According to ML-r2SCAN with HSE06 band edges, interstitial H in SiO2 (I-42d) (in the growth that favours it most) (remark: further charges may be stable) has a formation energy for E_F in the middle of the band gap of 1.91 eV.
According to ML-r2SCAN with HSE06 band edges, the Va_Si defect in La3KSiS7 (P63) (in the growth that favours it most) (remark: further charges may be stable) has a formation energy for E_F in the middle of the band gap of 1.78 eV.
At the ML model of the study of a defect (r2SCAN, against HSE06's band edges) level, the Co_i defect in SrSiO3 (strontium metasilicate) (C2/c) (remark: further charges may be stable) shows a defect formation energy for a midgap Fermi level, minimized over the allowed atomic chemical potentials of 2.12 eV.
At the ML-r2SCAN with HSE06 band edges level, Ca vacancy in CaMgO2 (Pmn21) (in the growth that favours it most) (remark: further charges may be stable) shows a formation energy for E_F in the middle of the band gap of 0.11 eV.
According to an ML model of the study of a defect (r2SCAN, against HSE06's band edges), a vanadium-for-Ta substitution in CaMgTaN3 (P21/m) (remark: further charges may be stable) has a defect formation energy for a midgap Fermi level, minimized over the allowed atomic chemical potentials of 1.24 eV.
At the ML model of the study of a defect (r2SCAN, against HSE06's band edges) level, the Mg_Al defect in SrAl4O7 (strontium dialuminate) (C2/c) (remark: further charges may be stable) shows a defect formation energy for a midgap Fermi level, minimized over the allowed atomic chemical potentials of 0.61 eV.
According to ML-r2SCAN with HSE06 band edges, Fe on Te's site in Fe6TeO12 (R-3) (in the growth that favours it most) (remark: further charges may be stable) has a formation energy for E_F in the middle of the band gap of 2.34 eV.
According to ML-r2SCAN with HSE06 band edges, Ge on As's site in SrGa2As2 (P2/m) (in the growth that favours it most) (remark: further charges may be stable) has a formation energy for E_F in the middle of the band gap of 0.02 eV.